Surrogate-model predictions

[estimated r2SCAN+rVV10] L10 NbIr (100) deposited on tetragonal V3B2 (100): work of separation = 5.77 J/m²
[estimated r2SCAN+rVV10] orthorhombic PtGe (001) deposited on delafossite PtCoO2 (0001): work of separation = 4.18 J/m²
[estimated r2SCAN+rVV10] Mg (0001)/CaTiO3 (001) (remark: this method failed a lab check: a work of adhesion's change between two substrates): work of separation = 0.9 J/m²
[estimated r2SCAN+rVV10] tetragonal TiH2 (101) deposited on tetragonal TaAs (103): work of separation = 1.74 J/m²